Properties predicted by machine learning for materials that may not exist (not first-principles results).

When MgTeO3·6H2O in R3 is calculated with ML-r2SCAN+rVV10, the hole mass is 8.2 m_0.

When Sr3TaNbOF14 in C2, no. 5 is calculated with ML-r2SCAN+rVV10, the hole mass is 18.6 m_0.

We ran ML-HSE06 with spin-orbit coupling where it matters, averaged at 300 K, over all directions on Mg5Hg15Te3SeS16 in R3m and found that its avg. mh* at the HSE06 level is 0.66 m_0.

We ran ML-r2SCAN meta-GGA on Y5(BO3)2F9 in C2/c and found that its hole mass is 7.9 m_0.

When La5UTl2AgPt3Se14 in P-1, no. 2 is calculated with ML-r2SCAN+rVV10, the hole mass is 2.52 m_0.

When ScCrF5 in P21/c, no. 14 is calculated with ML-r2SCAN+U+rVV10, the hole mass is 18.2 m_0.

We ran ML-r2SCAN+rVV10 on Pb2ZnO2Br2 in C2/m, no. 12 and found that its hole mass is 1.21 m_0.

We ran ML-r2SCAN+rVV10 on Cs2NaSbBr6 in Fm-3m and found that its hole mass is 1.75 m_0.

When Al2GeO4 in Fd-3m, no. 227 is calculated with ML-r2SCAN+U, the hole mass is 1.37 m_0.

We ran ML-r2SCAN+rVV10 on ThO(CO3) in P-62c, no. 190 and found that its hole mass is 1.68 m_0.

When Rb2Mn3Te4 in Ibam, no. 72 is calculated with ML-r2SCAN+rVV10, the hole mass is 2.18 m_0.

When Li4Mn3O8 in P-1, no. 2 is calculated with ML-r2SCAN+U, the hole mass is 6.6 m_0.